formula; space group; method; shear modulus μ [GPa]
Sc3PdO; I4/mcm; ML-r2SCAN; 44.3